We used a machine-learned model to estimate what the named method would give for every value below; these are not calculations or measurements. Some random noise has been added.

If ML-estimated HSE06 is used for a complex of N replacing Si and Y replacing Si in zinc-blende SiGe (#216, modeled as an ordered alloy), the resulting binding energy of the complex for neutral pair from neutral constituents (positive = bound) is 1.8 eV.
ML-estimated HSE06 predicts the binding energy E_b (isolated defects minus complex) for neutral defects for O on Si's site next to interstitial S in diamond cubic Si (Fd-3m) to be 2.7 eV.
What does ML-estimated r²SCAN give for the relaxed adhesion energy (work per area to split the interface, minimized over which surface keeps the impurity) of rutile-type RuO₂(110) coated with Ni(111), with H at a dose of 1.1e15 cm^-2 at the boundary (remark: not checked against measurements)? 0.8 J/m².
According to ML-estimated r²SCAN, the interfacial work of separation for the Pb(001)/FeSi-type RhSi(110) interface with Mg at an areal density of 10.3 nm^-2 (remark: not checked against measurements) equals 1.1 J/m².
For reference, the ML-estimated r²SCAN interfacial work of separation for Ir(001) deposited over F at a dose of 4.2e14 cm^-2 on zircon-type ZrSiO₄(100) (remark: not checked against measurements) is 0.90 J/m².
ML-estimated r²SCAN puts the dopant segregation energy for the TiAl₃/Ge(111) interface with an interstitial Hf atom (remark: an idealized interface) at about -2.40 eV.
For substitutional Bi paired with an O interstitial defect in Si, we find the ML-estimated HSE06 binding energy Eb (energy released on pairing) for neutral defects to be 0.7 eV.
Modelling an interface between a-Sc₂O₃ and Si₃Ge(001) containing one F atom in an interstitial position (remark: an idealized interface; a learned potential made the glass) with ML-estimated r²SCAN, one finds that the segregation energy (minimum dopant energy over interface sites minus its energy within the semiconductor) is -1.9 eV.
Evaluating the binding energy for neutral defects (energy cost of separating the pair) for Sc substituting for Ge adjacent to Pd substituting for Ge in zinc-blende SiGe (ordered alloy structure) with ML-estimated HSE06 gives 1.1 eV.
ML-estimated r²SCAN interfacial segregation energy (energy at the preferred interface site, taking the semiconductor interior as zero) for the Ge_Si substitutional defect at the interface of Si(110) with an overlayer of GdSi (remark: an idealized interface): -0.4 eV.
We consider Ag on Ge's site next to P on Si's site in zinc-blende SiGe (F-43m, an ordered alloy), for which the ML-estimated HSE06 binding energy (> 0 is attractive) for neutral pair from neutral constituents is 1.4 eV.
With ML-estimated HSE06, the binding energy (isolated defects minus complex) for neutral pair from neutral constituents for the H–Al complex (H_S–Al_Mo) in 2H-moly disulfide is 1.2 eV.
Evaluating the work of separation for Cu(001) on valentinite-type Sb₂O₃(100) with C at a dose of 6.0e14 cm^-2 trapped beneath the film (remark: this method failed a lab check: a work of adhesion's change between two substrates) with ML-estimated r²SCAN+rVV10 gives 0.37 J/m².
According to ML-estimated r²SCAN+rVV10, the relaxed separation energy per unit area for W(110) deposited over 0.81 ML of F on Fe2P-type Pd₂Si(112̄1) (remark: this method has passed no lab check, and failed one on pairs that react) equals 0.6 J/m².
As for one C atom in an interstitial position located at the Si(001)/a-Ta₀.₇La₀.₃O₂.₂ boundary (remark: an idealized interface; a learned potential made the glass), the solute segregation energy (energy with the dopant at its preferred interface site less that with it in the semiconductor) with ML-estimated r²SCAN comes out at -1.1 eV.
